Values estimated by a neural network for known or invented materials (not calculations).

Formula	Space group	System	Functional	Remark	Result
BiOF(001)/NaHoS2(10-14) heterointerface	-	-	ML-r2SCAN+rVV10 with HSE06 band edges	4f levels left out	band offset VBM(BiOF) − VBM(NaHoS2) -2.38 eV
PtSe2 monolayer in contact with Cr(110)	-	-	ML-r2SCAN+rVV10	-	unrelaxed W_sep 2.25 J m⁻²
yttrium manganese germanide (YMn2Ge2)	I4/mmm, No. 139	(0 0 1)-oriented surface	ML-DFT (r2SCAN)	-	work function φ 2.96 eV
chromium titanium telluride (Cr2TiTe4)	Cm, No. 8	(0 1 0)-oriented surface	ML-DFT (r2SCAN)	-	specific surface energy 0.63 J m⁻²
CaMg2Sn3	Cmmm	(151) surface	ML-DFT (r2SCAN)	-	specific surface energy 0.54 J m⁻²
strontium uranium nitride (SrUN2)	R-3m, No. 166	(0001)-oriented surface	ML-DFT (r2SCAN)	-	work function φ 3.09 eV
Hf0.85Sr0.08Zr0.07O1.92 glass	-	-	ML-r2SCAN with HSE06's shift	a learned potential made the glass; this method failed a lab check	estimated Tauc gap 5.44 eV
Nb-Pt-In compound NbPtIn	Pnma, No. 62	-	ML-DFT (r2SCAN)	without LO-TO splitting	ω_max(Γ) 217 cm^-1
TaSi2 on a H-terminated diamond(110) substrate	-	-	ML-DFT (r2SCAN)	-	interfacial energy 1.40 J m⁻²
ordered Cs0.5Rb0.5PbP	P3m1, No. 156	-	ML-r2SCAN+rVV10	-	estimated band gap 0.70 eV
KCl(001) (rock salt structure)/Pb(111) interface	-	-	ML-r2SCAN+rVV10 with HSE06 band edges	-	barrier height Φ_Bn 2.89 eV
ScIn3 on a F-terminated diamond(110) substrate	-	-	ML-r2SCAN with HSE06 band edges	this method failed a lab check	barrier height Φ_Bn 0.63 eV
Zn-Co-Cu-Rh compound Zn6Co13CuRh4	P-6m2, No. 187	-	ML-DFT (r2SCAN)	-	formation energy per atom -0.02 eV atom⁻¹
TaSi2 on a ZnO(10-10) substrate	-	-	ML-r2SCAN with HSE06 band edges	this method failed a lab check	barrier height Φ_Bn -0.16 eV
Mg-Hg-Sn compound MgHgSn	P63mc, No. 186	neutral vacancy on the Hg sublattice (V_Hg), Hg-rich	ML-DFT (r2SCAN)	-	E_f 0.15 eV
TiV2Zn	P4mm	-	ML-DFT (r2SCAN)	-	formation energy per atom -0.08 eV atom⁻¹
solid solution of vanadium in rhodium at a temperature of 750 K	-	-	ML-DFT (r2SCAN)	-	ΔG_seg (bulk → GB) -0.12 eV
Sr8AsP3Br4	R-3m, No. 166	-	ML-r2SCAN+rVV10	-	effective mass of a hole (m*_h) 3.6 m_e
Tb2Si3Se3O2F26	P-3, No. 147	-	ML-r2SCAN+rVV10	-	formation energy per atom -3.02 eV atom⁻¹
yttrium indium sulfide (Y3InS6)	Cmc21, No. 36	(1 1 0)-oriented surface	ML-DFT (r2SCAN)	-	ionization energy 5.96 eV
silicon zirconium oxynitride glass (Si0.68Zr0.32O0.8N0.8)	-	-	ML-r2SCAN+rVV10	a learned potential made the glass	E_form -2.15 eV atom⁻¹
Cd8Te4AsN3	P42mc, No. 105	-	ML-DFT (r2SCAN)	-	plasma energy ħω_p 1.29 eV
barium dysprosium calcium oxide (BaDy2CaO5)	Immm, No. 71	-	ML-r2SCAN+U	without LO-TO splitting	ω_max(Γ) 663 cm^-1
In0.9375Al0.0625As0.9375Sb0.0625/In0.875Ga0.125P, (001) orientation, at the in-plane lattice constant of In0.4375Al0.5625As	-	-	ML-HSE06 + SOC	this method failed a lab check	band offset VBM(In0.9375Al0.0625As0.9375Sb0.0625) − VBM(In0.875Ga0.125P) 0.66 eV
ordered Ta0.5Nb0.5SiN3	C2, No. 5	-	ML-GW (G0W0@r2SCAN)	-	estimated band gap 2.28 eV
Sn0.51In0.27Al0.13Ga0.09O1.76 glass	-	-	ML-r2SCAN+rVV10	a learned potential made the glass	elastic modulus 126 GPa
GeS2	I-4	-	ML-hybrid DFT (HSE06)	-	estimated band gap 3.61 eV
amorphous Al60Si40 oxynitride with 28% N	-	-	ML-DFT (r2SCAN)	a learned potential made the glass	estimated electronic gap counting tail states 3.45 eV
Zr2Cu on a Cd2SeTe(001) substrate	-	-	ML-DFT (r2SCAN)	-	interfacial energy -0.54 J m⁻²
Mg3Te2Se	Cc, No. 9	Se interstitial (Se_i)	ML-r2SCAN+rVV10 with HSE06 band edges	further charges may be stable	charge-state transition level (+1/0) referenced to the VBM 0.54 eV
Pb2SiTe	P4/mmm, No. 123	-	ML-r2SCAN+rVV10	-	B_0 55 GPa
mercury aluminum selenide (Hg2Al2Se5)	P-3m1, No. 164	(10-11)-oriented surface	ML-r2SCAN+rVV10	-	ionization energy 5.72 eV